Estimated by a model fitted to DFT

At the estimated HSE level, Nb on Hf's site next to a vacancy of Hf in HfO2 [Pca21] (remark: shallow levels aren't counted) shows a transition level above valence band (0/-1) of 1.74 eV.

At the surrogate HSE level, a Si_Ge-Sc_Ge pair in rutile GeO2 [P42/mnm, no. 136] (remark: shallow levels aren't counted) shows a transition level above valence band (0/-1) of 0.64 eV.

According to estimated HSE, a Zn_Al-Ca_Al pair in theta-Al2O3 (remark: shallow levels aren't counted) has a transition level above valence band (+1/0) of 0.46 eV.

According to surrogate HSE, a vanadium interstitial defect next to an O interstitial defect in Si-I (remark: shallow levels aren't counted) has a transition level above valence band (+1/0) of 1.1 eV.

At the ML-HSE level, a V_Se-Se_Zn pair in sphalerite ZnSe (remark: shallow levels aren't counted) shows a transition level above valence band (+2/0) of 0.98 eV.

At the ML-HSE level, a Sr_Ga-Mn_Ga pair in zinc-blende GaAs [F-43m, no. 216] (remark: shallow levels aren't counted) shows a transition level above valence band (-1/-2) of 0.75 eV.

At the surrogate HSE level, Li on Ga's site next to interstitial Mn in beta-Ga2O3 [C2/m] (remark: shallow levels aren't counted) shows a transition level above valence band (+2/+1) of 0.94 eV.

According to ML-HSE, a S_O-Be_Mg pair in MgO [Fm-3m, no. 225] (remark: shallow levels aren't counted) has a transition level above valence band (+2/0) of 0.88 eV.

At the surrogate HSE level, a P_N-Ag_Al pair in wurtzite AlN [P63mc, no. 186] (remark: shallow levels aren't counted) shows a transition level above valence band (+4/+3) of 0.64 eV.

According to surrogate HSE, a Li_Si-Li_Si pair in beta-Si3N4 [P63/m, no. 176] (remark: shallow levels aren't counted) has a transition level above valence band (+1/0) of 0.12 eV.

At the estimated HSE level, a P_Zr-Be_Hf pair in ZrHfO4 [Pc, no. 7] (ordered alloy) (remark: shallow levels aren't counted) shows a transition level above valence band (-1/-3) of 4.6 eV.

At the surrogate HSE level, a Li_i-As_O pair in m-ZrO2 (remark: shallow levels aren't counted) shows a transition level above valence band (0/-2) of 5.17 eV.

At the estimated HSE level, C on La's site next to Te on O's site in hexagonal La2O3 [P-3m1] (remark: shallow levels aren't counted) shows a transition level above valence band (+5/+3) of 1.3 eV.

At the ML-HSE level, a F_i-B_In pair in ZnGaInO4 [P2/m, no. 10] (ordered alloy) (remark: shallow levels aren't counted) shows a transition level above valence band (+2/+1) of 0.14 eV.